These calculated values have been blurred a little, so none is exact

With approximate HSE06, we obtain for the Ga_Ge substitutional defect directly beside an empty Ge lattice site in germanium an energy gain upon Ga_Ge(-1) + v_Ge(0) → Ga_Ge–v_Ge(-1) of 0.52 eV. Calculations on C on the O sublattice and the La-on-Hf substitution on neighbouring sites in baddeleyite-type HfO2 with approximate HSE06 yield a binding energy of the -2 complex of 0.09 eV. Calculations on the Mg_Si-Zr_Si pair in α-quartz SiO2 with approximate HSE06 (remark: Mg_Si–Zr_Si(0) has rearranged away from the named sites; the host may rearrange around Mg_Si–Zr_Si(0); the host may rearrange around Mg_Si(0)) yield a reaction energy gain for Mg_Si(0) + Zr_Si(0) → Mg_Si–Zr_Si(0) of 1.98 eV. With approximate HSE06, we obtain for S on As's site next to a vacancy of Ga in zinc-blende GaAs (F-43m) (remark: v_Ga can rearrange into a lower defect) a binding energy (positive if they attract) (S_As(+1) + v_Ga(-1) → S_As–v_Ga(0)) of 1.09 eV. With approximate HSE06, we obtain for a complex of Mg replacing a Si atom and substitutional Mg on the Si sublattice in 4H-SiC (P63mc) (remark: Mg_Si–Mg_Si can rearrange into a lower defect) a complex binding energy for total charge -2 of -0.3 eV. With approximate HSE06, we obtain for the Be_C-Mg_C pair in diamond a reaction energy gain for Be_C(-1) + Mg_C(+1) → Be_C–Mg_C(0) of 6.2 eV. With approximate HSE06, we obtain for a complex of Mg at a Ga site and Mg at a Ga site in beta-Ga2O3 an energy gain upon Mg_Ga(-1) + Mg_Ga(-1) → Mg_Ga–Mg_Ga(-2) of -0.59 eV. With approximate HSE06, we obtain for a nearest-neighbor pair of a Ta atom occupying a Hf site and La on the Zr site in HfZrO4 (Pc) (an ordered alloy) a stabilization energy of the pair in La_Zr(-1) + Ta_Hf(+1) → La_Zr–Ta_Hf(0) of 0.9 eV. With approximate HSE06, we obtain for a H atom at an interstitial site beside a H atom at an interstitial site in α-Al2O3 a charge-conserving binding energy for H_i(+1) + H_i(+1) → H_i–H_i(+2) of 0.62 eV. With approximate HSE06, we obtain for Si occupying one Al site as a nearest neighbour of one Ca atom in place of a host Al atom in wurtzite AlN a binding energy with pair and constituents neutral of 5.24 eV. Calculations on the Cl_O-F_i complex in monoclinic ZrO2 with approximate HSE06 (remark: F_i can rearrange into a lower defect) yield a binding energy associated with Cl_O(0) + F_i(-1) → Cl_O–F_i(-1) of 0.87 eV. Calculations on the Be_B-H_i pair in zinc-blende BAs with approximate HSE06 yield a binding energy in the neutral charge state of 1.45 eV. Calculations on the C_Si-H_i complex in diamond cubic Si (Fd-3m) with approximate HSE06 yield a binding energy at E_F = the conduction band's bottom of 0.76 eV. Calculations on S substituting for P adjacent to the V_In defect in zinc-blende InP (F-43m) with approximate HSE06 (remark: S_P–v_In can rearrange into a lower defect; v_In can rearrange into a lower defect) yield a Fermi-level-dependent binding energy at mid-gap of 1.35 eV. With approximate HSE06, we obtain for N substituting for O next to N in place of one O atom in zircon-type HfSiO4 a binding energy of the pair in charge state +1 of 2.18 eV. With approximate HSE06, we obtain for the Be_B-V_N pair in bulk hexagonal BN a binding energy of the neutral pair of 5.42 eV. With approximate HSE06, we obtain for F on O's site next to a vacancy of O in α-quartz GeO2 an equilibrium binding energy at the conduction band's bottom of 0.77 eV.